Calculated results with some random noise added

{"formula": "hafnium zirconium oxide HfZrO4", "sg": "Pc, no. 7", "case": "defect pair of Hf-site Ga and Zr-site Y, an ordered alloy", "xc": "approximate hybrid DFT (HSE06)", "binding energy (positive if they attract) (Ga_Hf(-1) + Y_Zr(-1) → Ga_Hf–Y_Zr(-2)) [eV]": -0.23}
{"formula": "monoclinic HfO2", "sg": "P21/c", "case": "N on O's site next to Y on Hf's site", "xc": "approximate hybrid DFT (HSE06)", "remark": "N_O(+5) may not be converged", "binding energy (positive if they attract) (N_O(+5) + Y_Hf(-1) → N_O–Y_Hf(+4)) [eV]": 0.9}
{"formula": "Si", "case": "defect pair of C in an interstitial position and C in an interstitial position", "xc": "approximate hybrid DFT (HSE06)", "binding energy (positive if they attract) (between neutral defects) [eV]": 2.48}
{"formula": "h-BN", "case": "defect pair of N-site O and N-site O", "xc": "approximate hybrid DFT (HSE06)", "binding energy (positive if they attract) (Fermi level at the valence band's top) [eV]": -1.45}
{"formula": "4H-SiC", "case": "defect pair of Si-site Mg and Si-site Mg", "xc": "approximate hybrid DFT (HSE06)", "remark": "Mg_Si–Mg_Si can rearrange into a lower defect", "binding energy (positive if they attract) (Fermi level at mid-gap) [eV]": -0.7}
{"formula": "β-Ga2O3", "case": "defect pair of Ga-site Ge and O-site N", "xc": "approximate hybrid DFT (HSE06)", "binding energy (positive if they attract) (between neutral defects) [eV]": 2.7}
{"formula": "wurtzite BeO", "case": "defect pair of O-site F and H in an interstitial position", "xc": "approximate hybrid DFT (HSE06)", "binding energy (positive if they attract) (between neutral defects) [eV]": 5.41}
{"formula": "gallium nitride GaN", "case": "defect pair of Ga-site In and Ga-site Zn", "xc": "approximate hybrid DFT (HSE06)", "binding energy (positive if they attract) (In_Ga(0) + Zn_Ga(0) → In_Ga–Zn_Ga(0)) [eV]": 0.18}
{"formula": "α-quartz GeO2", "case": "defect pair of Ge-site Hf and a Ge vacancy", "xc": "approximate hybrid DFT (HSE06)", "remark": "the host may rearrange around Hf_Ge–v_Ge(+1); v_Ge can rearrange into a lower defect", "binding energy (positive if they attract) (Hf_Ge(+1) + v_Ge(0) → Hf_Ge–v_Ge(+1)) [eV]": 1.68}
{"formula": "monoclinic ZrO2", "case": "defect pair of Zr-site Ta and a Zr vacancy", "xc": "approximate hybrid DFT (HSE06)", "remark": "v_Zr can rearrange into a lower defect", "binding energy (positive if they attract) (Ta_Zr(+1) + v_Zr(-4) → Ta_Zr–v_Zr(-3)) [eV]": 0.83}
{"formula": "aluminum nitride AlN", "case": "defect pair of N-site S and Al-site Sc", "xc": "approximate hybrid DFT (HSE06)", "binding energy (positive if they attract) (between neutral defects) [eV]": 0.04}
{"formula": "low quartz (SiO2)", "case": "defect pair of Si-site C and O-site N", "xc": "approximate hybrid DFT (HSE06)", "binding energy (positive if they attract) (C_Si(0) + N_O(-1) → C_Si–N_O(-1)) [eV]": 0.74}
{"formula": "alpha-Al2O3", "case": "defect pair of Al-site Y and an Al vacancy", "xc": "approximate hybrid DFT (HSE06)", "remark": "Y_Al–v_Al(+1) can rearrange into a lower defect; the host may rearrange around Y_Al–v_Al(+1); Y_Al–v_Al can rearrange into a lower defect; the host may rearrange around v_Al(+1); v_Al can rearrange into a lower defect", "binding energy (positive if they attract) (Y_Al(0) + v_Al(+1) → Y_Al–v_Al(+1)) [eV]": 0.79}
{"formula": "diamond-cubic Ge", "sg": "Fd-3m", "case": "As on Ge's site next to interstitial H", "xc": "approximate hybrid DFT (HSE06)", "binding energy (positive if they attract) (As_Ge(+1) + H_i(-1) → As_Ge–H_i(0)) [eV]": 1.13}
{"formula": "2H-WS2", "case": "defect pair of W-site Re and a S vacancy", "xc": "approximate hybrid DFT (HSE06)", "remark": "the donor level of Re_W is probably too deep", "binding energy (positive if they attract) (Re_W(0) + v_S(-1) → Re_W–v_S(-1)) [eV]": 1.86}
{"formula": "cubic diamond (C)", "case": "defect pair of Ge at a substitutional site and H in an interstitial position", "xc": "approximate hybrid DFT (HSE06)", "remark": "Ge_C–H_i(0) is lower with its parts further apart", "binding energy (positive if they attract) (Ge_C(0) + H_i(0) → Ge_C–H_i(0)) [eV]": -0.27}
{"formula": "indium gallium zinc oxide InGaZnO4", "sg": "P2/m, no. 10", "case": "defect pair of antisite Zn on the Ga sublattice and antisite Zn on the Ga sublattice, an ordered alloy", "xc": "approximate hybrid DFT (HSE06)", "binding energy (positive if they attract) (between neutral defects) [eV]": 0.67}
{"formula": "gallium arsenide GaAs", "case": "defect pair of Ga-site Be and Ga-site Si", "xc": "approximate hybrid DFT (HSE06)", "binding energy (positive if they attract) (between neutral defects) [eV]": 1.4}
{"formula": "rutile TiO2", "sg": "P42/mnm", "case": "Al on Ti's site next to Nb on Ti's site", "xc": "approximate hybrid DFT (HSE06)", "remark": "sensitive to the host's soft mode", "binding energy (positive if they attract) (Al_Ti(-1) + Nb_Ti(+1) → Al_Ti–Nb_Ti(0)) [eV]": 0.23}
{"formula": "hexagonal La2O3", "case": "lanthanum–oxygen divacancy", "xc": "approximate hybrid DFT (HSE06)", "remark": "the host may rearrange around v_La–v_O(0); the host may rearrange around v_La(0)", "binding energy (positive if they attract) (between neutral defects) [eV]": 5.76}
{"formula": "zinc-blende InP", "sg": "F-43m", "case": "O on P's site next to Sn on In's site", "xc": "approximate hybrid DFT (HSE06)", "binding energy (positive if they attract) (Fermi level at mid-gap) [eV]": -0.04}
{"formula": "sinoite (Si2N2O)", "case": "defect pair of Si-site B and O-site F", "xc": "approximate hybrid DFT (HSE06)", "binding energy (positive if they attract) (B_Si(-1) + F_O(+1) → B_Si–F_O(0)) [eV]": 3.16}